Surrogate-model predictions

ML-estimated r2SCAN+rVV10 predicts that the Re-terminated rhenium diboride (0001) (rhenium diboride type)–chromium(110) interface (remark: this method has passed no lab check, and failed one on pairs that react) has a work of separation of 5.43 J/m².
ML-estimated r2SCAN+rVV10 gives the I4$_1$/a SrAu$_2$O$_4$(112)/P$\bar{4}$m2 InGaSb$_2$(100) [zincblende (110)] interface a work of separation of 2.18 J/m².
ML-estimated r2SCAN+rVV10 gives the P4/mmm MnPd(110)/P$\bar{3}$m1 palladium ditelluride (0001) interface a work of separation of 1.79 J/m².
ML-estimated r2SCAN+rVV10 predicts that the R$\bar{3}$m RbHoO$_2$(0001)/R3m zirconium dichloride (0001) interface has a work of separation of 0.18 J/m².
ML-estimated r2SCAN+rVV10 gives P-31c Ti3O(0001) on R3m RbIO3(11-20) (remark: this method failed a lab check: work of separation) a work of separation of 7.06 J/m².
ML-estimated r2SCAN+rVV10 predicts that the Pnnm nickel diantimonide (010)/P4mm barium titanate (100) interface (remark: this method failed a lab check: work of separation) has a work of separation of 0.68 J/m².
ML-estimated r2SCAN+rVV10 gives Fd-3m ZnFe2O4(111) on Cmc21 Ge2ON2(100) a work of separation of 2.52 J/m².
ML-estimated r2SCAN+rVV10 gives the Fm$\bar{3}$m platinum(100)/P6$_3$/mmc Ta$_2$GaC(0001) interface a work of separation of 6.97 J/m².
ML-estimated r2SCAN+rVV10 gives the P2$_1$/c tricalcium tungstate (001)/Pm$\bar{3}$m rubidium germanium iodide (110) interface a work of separation of 0.27 J/m².
ML-estimated r2SCAN+rVV10 predicts that the Im$\bar{3}$m molybdenum(100)/I4/mcm silver tetrafluoroaurate (100) interface (remark: this method failed a lab check: work of separation) has a work of separation of 4.28 J/m².
ML-estimated r2SCAN+rVV10 gives the Fm$\bar{3}$m lanthanum bismuthide (100)/Fm$\bar{3}$m vanadium nitride (100) interface a work of separation of 1.1 J/m².
ML-estimated r2SCAN+rVV10 predicts that the Pna2$_1$ magnesium silicon nitride (100)/Pmn2$_1$ copper selenophosphate (110) interface has a work of separation of 0.87 J/m².